compound  space group  functional  result
MgRh4Ga2Sn  P4/mmm  ML-r2SCAN  electrical resistivity times electron MFP 17 ×10⁻¹⁶ Ω m²
MgZr3NiIr2Al2  Amm2  ML-r2SCAN  d(log moment)/d(log volume) 2.8